* Ta(CN2)N in Pnn2: ML-r²SCAN vibrational free energy (298 K) 84 meV/atom
* Mg2Rh3B2 in Cmmm: ML-r²SCAN interband ε2 (1.25 eV) 21.1
* Cr2CuNbO8 in Cmmm: ML-r²SCAN+U elastic constant (C12) 41 GPa
* K2Mn2NpTe4 in C2/m: ML-r²SCAN+rVV10 distance to the next conduction band of its spin 0.05 eV
* CsNa2Ca2Cl7 in I4/mmm: ML-r²SCAN+rVV10 electron density of states mass 0.47 m_e
* chalcopyrite LiGaSe2(001): ML-r²SCAN tensile surface stress averaged over directions -0.14 N/m
* Ac4Y5U6Tl15Te30 in P-1: ML-r²SCAN+rVV10 net moment 0.005 μB/atom
* Zn4OF6 in P42/nmc: ML-r²SCAN with spin–orbit coupling r2SCAN gap with the coupling 3.46 eV
* BaZn5Ga7 in Imm2: ML-r²SCAN interband ε2 (0.5 eV) 192
* Li2MnCoF6 in R3: ML-r²SCAN+U hole mass (in the ab plane) 18.0 m_e
* SrAlGeF in P4/nmm: ML-r²SCAN permittivity at 633 nm (ε2) 3.4
* Bi3MnSi2O11 in Pnnn, neutral oxygen monovacancy (VO): ML-r²SCAN change of the net moment by a vacancy 0.968 μB
* ZnSb2 in P4_12_12: ML-r²SCAN with spin–orbit coupling r2SCAN gap with the coupling 0.88 eV
* Hf2Rh9Ag in P4/mmm: ML-r²SCAN interband ε2 (2 eV) 22.7
* HfBr4 in P4_2/m: ML-r²SCAN vibrational free energy (200 K) -18.9 meV/atom
* R-3m PtCoO2(0001) on P63/mmc MnAs(10-10): ML-r²SCAN+rVV10 shortest distance across 2.35 Å
* SrSmCoNi4O8 in P-1, at 300 K: ML-r²SCAN+U median speed (heat carriers) 2.97 km/s
* CoGe2S4 in I4/m: ML-HSE estimated band gap with spin-orbit coupling 1.54 eV
* Fm-3m ZrO2(110) covered by Im-3m K(100): ML-r²SCAN+rVV10 shortest distance across 2.61 Å
* RaCaNiSe3 in Cmcm: ML-r²SCAN+rVV10 shifted to the HSE06 gap direct absorption at 589 nm 1.9 per μm
* EuBi2O4I in P4/mmm: ML-r²SCAN shifted to the HSE06 gap with spin–orbit coupling direct absorption at 589 nm 1.8 per μm
* Ag2ZnP2S6 in C2/c: ML-r²SCAN bulk over shear modulus 2.07
* Ni3Be5 in Im-3m: ML-r²SCAN interband ε2 (2 eV) 15.0
* monoclinic CsZnPO<sub>4</sub> in P2<sub>1</sub>/c, monoclinic, antisite Zn on the Cs sublattice: ML-r²SCAN with HSE06 band edges (remark: further charges may be stable) transition level below conduction band (0/-1) 1.80 eV